Approximate values: calculated results with some random noise added.

Our approximate HSE06 with spin–orbit coupling estimate of the change in electron barrier height (ΔΦ<sub>B</sub>,n) for the As-doped a-Ti<sub>0.50</sub>Si<sub>0.50</sub>/Si contact (sample 1, dopant on Si site 9 in the film, coordination 6 Ti + 3 Si) is 0.03 eV.
Entry for As for Si in plane 2 (site 2, with 2 Ge and 2 Si as neighbours) at a contact of amorphous Ti0.50(Si,Ge)0.50 on Si0.5Ge0.5, sample 12: approximate r²SCAN (VASP, relaxed) change in electron barrier height (ΔΦ<sub>B</sub>,n) = -0.60 eV.
The entry for the selenium impurity in a cavity of the amorphous Ti<sub>0.50</sub>(Si,Ge)0.50 overlayer at its contact with the Si<sub>0.5</sub>Ge<sub>0.5</sub> substrate (site 3, neighbouring 3 Ti, 1 Ge and 3 Si, sample 10) records the approximate r²SCAN (VASP, unrelaxed) change in electron barrier height (ΔΦ<sub>B</sub>,n) as about -0.15 eV.
The value we adopt for the approximate r²SCAN (VASP, relaxed, spin orbit: False) change in electron barrier height (ΔΦ<sub>B</sub>,n) of the In-for-Si substitution at plane 3, site 1 (4-fold coordinated by Si) in a-Ti<sub>0.50</sub>Si<sub>0.50</sub>-on-Si contact sample 3 is about 0.3 eV.
Estimated change in electron barrier height (ΔΦ<sub>B</sub>,n) for Si-site Al at the junction of amorphous Ti<sub>0.50</sub>(Si,Ge)0.50 with Si<sub>0.5</sub>Ge<sub>0.5</sub> (sample no. 3, layer 2, site no. 2, local environment: 2 Ge, 2 Si) (approximate HSE06 with spin–orbit coupling): about 0.33 eV.
For reference, the approximate HSE06 with spin–orbit coupling change in electron barrier height (ΔΦ<sub>B</sub>,n) for the antimony impurity occupying germanium site 3 in plane 4, surrounded by 2 Ge and 2 Si, at an amorphous Ti<sub>0.50</sub>(Si,Ge)0.50 contact on Si<sub>0.5</sub>Ge<sub>0.5</sub> (sample 22) is -0.48 eV.
Using approximate r²SCAN (Ansatz, on VASP's structure), we find that the change in electron barrier height (ΔΦ<sub>B</sub>,n) for Si-site B at the junction of amorphous Ti<sub>0.62</sub>(Si,Ge)0.38 with Si<sub>0.5</sub>Ge<sub>0.5</sub> (sample no. 1, layer 4, site no. 2, local environment: 2 Ge, 2 Si) is 0.6 eV.
For the gallium impurity occupying germanium site 3 in plane 5, surrounded by 3 Ge and 1 Si, at an amorphous Ti<sub>0.50</sub>(Si,Ge)0.50 contact on Si<sub>0.5</sub>Ge<sub>0.5</sub> (sample 9), we find the approximate r²SCAN (VASP, relaxed, k points: 6) change in electron barrier height (ΔΦ<sub>B</sub>,n) to be about 0.89 eV.
For As substituting for Si in atomic layer 1 of the interface between amorphous Ti<sub>0.50</sub>Si<sub>0.50</sub> and Si (site 2, coordinated by 2 Ti and 2 Si, sample 10), approximate HSE06 with spin–orbit coupling gives the change in electron barrier height (ΔΦ<sub>B</sub>,n) as about 0.0 eV.
Modelling the Sn-for-Si substitution at plane 3, site 3 (4-fold coordinated by Si) in a-Y<sub>0.33</sub>Si<sub>0.67</sub>-on-Si contact sample 4 with approximate r²SCAN (VASP, relaxed), one finds that the change in electron barrier height (ΔΦ<sub>B</sub>,n) is 0.2 eV.
